Surrogate-model predictions

Q: What does surrogate r2SCAN+rVV10 give for Rh(001) on LaInO3(010) (orthorhombic perovskite structure) (remark: this method failed a lab check: a work of adhesion's change between two substrates)?
A: The work of separation is 2.41 J/m².

Task: estimate the surrogate r2SCAN+rVV10 result for tetragonal Ba2CaWO6(112) covered by rhombohedral CuAlO2(01-12).
Answer: work of separation 1.15 J/m²

Q: What does surrogate r2SCAN+rVV10 give for Im-3m Fe(110) on P21/c La2SiO5(100) (remark: this method failed a lab check: work of separation)?
A: The work of separation is 1.01 J/m².

Q: What does surrogate r2SCAN+rVV10 give for cubic NbO(100) covered by hexagonal NiAs(10-11)?
A: The work of separation is 3.37 J/m².

Q: What does surrogate r2SCAN+rVV10 give for hexagonal LiO(10-10) covered by Td-TaIrTe4(001) (remark: this method failed a lab check: work of separation)?
A: The work of separation is 0.25 J/m².

Q: What does surrogate r2SCAN+rVV10 give for Fe2P-type Pd2Si(10-10) covered by tetragonal Pt2Si(100)?
A: The work of separation is 3.02 J/m².

Q: What does surrogate r2SCAN+rVV10 give for hexagonal NdGa2(0001) covered by cubic MgAg(110)?
A: The work of separation is 1.89 J/m².

Task: estimate the surrogate r2SCAN+rVV10 result for Pnnm PtGe2(110) on R-3c AlF3(10-14) (remark: this method failed a lab check: work of separation).
Answer: work of separation 0.3 J/m²

Q: What does surrogate r2SCAN+rVV10 give for a Pt(001)/KCl(001) (rock salt type) stack (remark: this method failed a lab check: a work of adhesion's change between two substrates)?
A: The work of separation is 0.54 J/m².

Q: What does surrogate r2SCAN+rVV10 give for Fm-3m K2Pt(110) on F-43m TaRuSb(110)?
A: The work of separation is 1.68 J/m².

Q: What does surrogate r2SCAN+rVV10 give for orthorhombic perovskite SrNbO3(100) covered by face-centered cubic Pd(110)?
A: The work of separation is 3.31 J/m².

Q: What does surrogate r2SCAN+rVV10 give for a Cd(0001)/TiSi2(111) (C49 structure) stack (remark: this method has passed no lab check, and failed one on pairs that react)?
A: The work of separation is 1.22 J/m².